Estimated by a model fitted to DFT

| Crystal | Method | Remark | Work of separation [J/m²] |
|---|---|---|---|
| orthorhombic AlInN2 (100) [wurtzite (11-20)] covered by orthorhombic CrB (111) | ML-estimated r2SCAN+rVV10 | this method failed a lab check: work of separation | 2.43 |
| cubic HoHg (110) covered by hexagonal Ti (0001) | ML-estimated r2SCAN+rVV10 | - | 2.98 |
| B-terminated aluminium diboride-type TaB2 (0001) covered by Mo (110) | ML-estimated r2SCAN+rVV10 | this method has passed no lab check, and failed one on pairs that react | 4.75 |
| orthorhombic Ru2Si (100) covered by cubic Pt (100) | ML-estimated r2SCAN+rVV10 | - | 4.45 |